# Learned estimates of DFT results (not first-principles results)

When F-43m CuCl(110) on I4/m Ga2Te5(101) is calculated with ML-r²SCAN+rVV10 (remark: this method failed a lab check), the work of separation is 0.43 J/m². When rhombohedral ZnGeO₃(0001) on rhombohedral Bi₂GeTe₄(0001) is calculated with ML-r²SCAN+rVV10 (remark: this method failed a lab check), the work of separation is 0.45 J/m². When hcp Os(0001) on tetragonal Y₂Ge₂O₇(001) is calculated with ML-r²SCAN+rVV10 (remark: this method failed a lab check), the work of separation is 1.29 J/m². We ran ML-r²SCAN+rVV10 on cubic InSb(100) on tetragonal BaTiO₃(100) (remark: this method failed a lab check) and found that its work of separation is 0.66 J/m². We ran ML-r²SCAN+rVV10 on Pbcn AlTaO4(010) on R-3c YAlO3(11-20) (remark: this method failed a lab check) and found that its work of separation is 1.96 J/m². We ran ML-r²SCAN+rVV10 on monoclinic TaAs₂(201̄) on trigonal BaMg₂As₂(0001), fit 2 (remark: this method failed a lab check) and found that its work of separation is 0.95 J/m². When I4/mmm In(101) on Fm-3m AcH2(111) is calculated with ML-r²SCAN+rVV10 (remark: this method failed a lab check), the work of separation is 1.28 J/m². We ran ML-r²SCAN+rVV10 on tetragonal K₂PdCl₄(201) on cubic InP(110) (remark: this method failed a lab check) and found that its work of separation is 0.31 J/m². When monoclinic NbSb₂(201̄) on tetragonal SrGa₄(101) is calculated with ML-r²SCAN+rVV10 (remark: this method failed a lab check), the work of separation is 1.44 J/m². When tetragonal V₈N(100) on hexagonal Mg₃BN₃(101̄0) is calculated with ML-r²SCAN+rVV10 (remark: this method failed a lab check), the work of separation is 2.59 J/m². When L12 ScRh₃(100) on tetragonal PbTiO₃(100) is calculated with ML-r²SCAN+rVV10 (remark: this method failed a lab check), the work of separation is 2.53 J/m². We ran ML-r²SCAN+rVV10 on Cmcm ScGe(001) on Fm-3m Au(111), fit 2 (remark: this method failed a lab check) and found that its work of separation is 2.23 J/m². We ran ML-r²SCAN+rVV10 on cubic ZrMo₂(110) on hexagonal Tc(0001) (remark: this method failed a lab check) and found that its work of separation is 4.88 J/m². We ran ML-r²SCAN+rVV10 on P43212 Y2Ge2O7(100) on Fm-3m Au(111) (remark: this method failed a lab check) and found that its work of separation is 0.84 J/m². When monoclinic HgCdO₂(100) on cubic AlAs(110) is calculated with ML-r²SCAN+rVV10 (remark: this method failed a lab check), the work of separation is 1.46 J/m². When fluorite CaF₂(111) on phase III KNO₃(112̄0) is calculated with ML-r²SCAN+rVV10 (remark: this method failed a lab check), the work of separation is 0.43 J/m². When cubic ZrO₂(111) on cubic CaO(100) is calculated with ML-r²SCAN+rVV10 (remark: this method failed a lab check), the work of separation is 0.79 J/m². We ran ML-r²SCAN+rVV10 on P-3m1 BaMg2Bi2(0001) on C2/c Al2Ge2O7(100) (remark: this method failed a lab check) and found that its work of separation is 1.37 J/m². We ran ML-r²SCAN+rVV10 on cubic C(100) on trigonal MgO₂H₂(0001) (remark: this method failed a lab check) and found that its work of separation is 0.36 J/m². We ran ML-r²SCAN+rVV10 on Pm-3m TbHg(100) on P-3m1 La2O2Se(01-11) (remark: this method failed a lab check) and found that its work of separation is 1.37 J/m². When orthorhombic Nb₃B₄(001) on cubic YIr₂(100) is calculated with ML-r²SCAN+rVV10 (remark: this method failed a lab check), the work of separation is 4.46 J/m². When F-43m AlAs(110) on Pnma BaH2(100) is calculated with ML-r²SCAN+rVV10 (remark: this method failed a lab check), the work of separation is 1.36 J/m². We ran ML-r²SCAN+rVV10 on cubic PbTe(111) on γ′-Cu₃Al(001) (remark: this method failed a lab check) and found that its work of separation is 0.93 J/m². When orthorhombic Sr₂Ge(010) on rhombohedral KTbS₂(0001) is calculated with ML-r²SCAN+rVV10 (remark: this method failed a lab check), the work of separation is 0.52 J/m². When tetragonal Zr₃GeO₈(101) on tetragonal Li₂CN₂(101) is calculated with ML-r²SCAN+rVV10 (remark: this method failed a lab check), the work of separation is 1.45 J/m². When cubic TlBr(100) on cubic Ge(100), fit 2 is calculated with ML-r²SCAN+rVV10 (remark: this method failed a lab check), the work of separation is 0.45 J/m². When Pm-3m SrZrO3(100) on Pbcn FeAl3Si2(001) is calculated with ML-r²SCAN+rVV10 (remark: this method failed a lab check), the work of separation is 2.05 J/m². We ran ML-r²SCAN+rVV10 on cubic La(111) on tetragonal CuBSe₂(101), fit 2 (remark: this method failed a lab check) and found that its work of separation is 2.26 J/m². When rutile RuO₂(110) on chalcopyrite ZnSnSb₂(100) is calculated with ML-r²SCAN+rVV10 (remark: this method failed a lab check), the work of separation is 1.37 J/m². When rock-salt KI(100) on rhombohedral MoS₂(0001) is calculated with ML-r²SCAN+rVV10 (remark: this method failed a lab check), the work of separation is 0.23 J/m². We ran ML-r²SCAN+rVV10 on cubic RbF(100) on hexagonal CuI(101̄0) (remark: this method failed a lab check) and found that its work of separation is 0.21 J/m². When perovskite Ti₃AlC(100) on monoclinic MoO₂(010) is calculated with ML-r²SCAN+rVV10 (remark: this method failed a lab check), the work of separation is 3.32 J/m².